{"formula": "KNO₃", "sg": "Pmmn, no. 59", "xc": "ML-r2SCAN shifted to the HSE06 gap", "n at 589 nm": 1.6}
{"formula": "AlPt₆Ca₂B", "sg": "P2₁/m, no. 11", "xc": "ML-r2SCAN", "remark": "probably metallic, and in good metals electrons carry most of the heat", "lower limit of lattice thermal conductivity [W/(m·K)]": 0.68}
{"formula": "InSc₃S", "sg": "C2/c, no. 15", "xc": "ML-r2SCAN", "cohesive energy (E_coh) [eV per atom]": 4.5}
{"formula": "Cr₆GeTe₃Se₂", "sg": "P4/mmm, no. 123", "xc": "ML-r2SCAN", "single-crystal elastic constant C44 [GPa]": 29}
{"formula": "(100)-oriented ScEu₂SbO₆ surface", "sg": "Fm3̄m, no. 225", "xc": "ML-r2SCAN", "estimated surface band gap [eV]": 0.8}
{"formula": "Zr2Rh5InB2", "sg": "P4/mbm", "xc": "ML-r2SCAN", "product of resistivity and electron mean free path along the least favourable axis [×10⁻¹⁶ Ω m²]": 64}
{"formula": "ZnNiZrMg", "sg": "F4̄3m, no. 216", "xc": "ML-r2SCAN", "remark": "probably metallic, and in good metals electrons carry most of the heat", "lower limit of lattice thermal conductivity [W/(m·K)]": 1.0}
{"formula": "AuIrMg", "sg": "P4₂/mmc, no. 131", "xc": "ML-r2SCAN", "largest intraband plasma frequency [eV]": 5.5}